# Properties predicted by machine learning (not first-principles results)

compound	functional	remark	E_form [eV per atom]
a-Si0.34Te0.32Ga0.19Ge0.15	ML-r2SCAN+rVV10	a learned potential made the glass	0.0
amorphous Co80B16Sc4	ML-DFT (r2SCAN)	a learned potential made the glass	0.0